# A fitted model's guesses for known or invented materials

Within ML-r²SCAN, Ca₂Ga₂O₅ (Imma) is found to have an estimated least direct gap of 2.8 eV.

Within ML-HSE, CICl₂ (C2/m) is found to have an estimated least direct gap of 3.7 eV.

Rb₂TiAs₂ (Ibam) was studied in ML-r2SCAN+rVV10, where its estimated least direct gap equals 0.6 eV.

Gd2Mo3O12 (P213) was studied in ML-HSE, where its estimated least direct gap equals 5.5 eV.

K2TlIn3F12 (R-3m) was studied in ML-r²SCAN, where its estimated least direct gap equals 4.4 eV.

Within ML-HSE, CaZnSiS₄ (I4̄) is found to have an estimated least direct gap of 4.5 eV.

Within ML-r²SCAN, Sr₆Pd₅O₁₅ (C2) is found to have an estimated least direct gap of 1.4 eV.

C₄H₆Sb₆O₃ (C2/c) was studied in ML-HSE, where its estimated least direct gap equals 2.2 eV.